ML-r2SCAN+rVV10 gives KLiAl2Cl8 (P321) a formation energy of -2.0 eV per atom.

ML-r²SCAN gives PdRh4Sc5 (P4/mmm) a formation energy of -1.1 eV per atom.

ML-r²SCAN gives intermetallic Tm3YRh4 (R-3m) a formation energy of -1.0 eV per atom.

ML-r²SCAN predicts that intermetallic Sc4Rh2Ni (Cm) has a formation energy of -0.7 eV per atom.

ML-r²SCAN gives intermetallic Pt2La (Fd-3m) a formation energy of -1.1 eV per atom.

ML-HSE06 predicts that BiAsO3 (Pnma) has a formation energy of -1.1 eV per atom.

ML-r²SCAN predicts that Cu2ZrTe2S (C2/m) has a formation energy of -0.7 eV per atom.

ML-r2SCAN+rVV10 gives C36H36N2O3Zn (C2/m) a formation energy of -0.1 eV per atom.

ML-r2SCAN+rVV10 predicts that (O2)La2F7 (C2/m) has a formation energy of -3.1 eV per atom.

ML-r²SCAN predicts that Pt2ZnGe3 (Fmmm) has a formation energy of -0.3 eV per atom.

ML-r²SCAN gives CsRbAu2 (Fm-3m) a formation energy of -0.3 eV per atom.

ML-r2SCAN+rVV10 gives SbTeCl (R3m) a formation energy of -0.5 eV per atom.

ML-r²SCAN gives the neodymium samarium oxide Nd4Sm2O9 (C2/m) a formation energy of -3.7 eV per atom.

ML-r2SCAN+rVV10 predicts that Ag9Ge6As11 (P4_12_12) has a formation energy of 0.0 eV per atom.

ML-r²SCAN gives intermetallic BaCaHf2Bi2 (Pmm2) a formation energy of -0.5 eV per atom.

ML-HSE06 gives Na3AlSiS4(CS3) (P2_1/m) a formation energy of -0.9 eV per atom.